Machine-learning estimates, not calculations

crystal & symmetry & system & theory & result \\
\hline
theta-Al2O3 & - & nearest-neighbour configuration of Na on the Al sublattice and In at a site normally held by Al & ML-predicted HSE06 & binding energy of the -2 complex 0 eV \\
zinc-blende InP & F-43m & complex of a single Sn atom replacing In and B occupying one In site at nearest-neighbour separation & ML-estimated HSE06 & binding energy (Fermi level at the conduction band's bottom) -0.03 eV \\
4H-SiC & - & single F atom replacing C adjacent to one C atom in an interstitial position & ML-HSE06 & equilibrium binding energy at mid-gap 4.32 eV \\
wurtzite ZnO & P63mc & substitutional As on the O sublattice next to Si replacing a Zn atom & ML-HSE06 & binding energy for E_F pinned at the conduction band's bottom 1.49 eV \\
cubic In2O3 & - & interstitial Cl beside Ga substituting for In & surrogate HSE06 & binding energy (positive if they attract) (Ga_In(0) + Cl_i(+1) → Ga_In–Cl_i(+1)) 0.38 eV \\
polar orthorhombic HfO2 & - & nearest-neighbour configuration of substitutional Zr on the Hf site and interstitial Be & ML-predicted HSE06 & charge-neutral pair binding energy 0.1 eV \\
monoclinic ZrO2 & P21/c & Y substituting for Zr and the Cu_Zr substitutional defect side by side & estimated HSE06 & binding energy of the complex formed via Cu_Zr(0) + Y_Zr(-1) → Cu_Zr–Y_Zr(-1) 0.68 eV \\
alpha-quartz SiO2 & P3221 & Mg_Si-Cu_i pair & ML-predicted HSE06 & energy gain upon Mg_Si(0) + Cu_i(+2) → Mg_Si–Cu_i(+2) 1.98 eV \\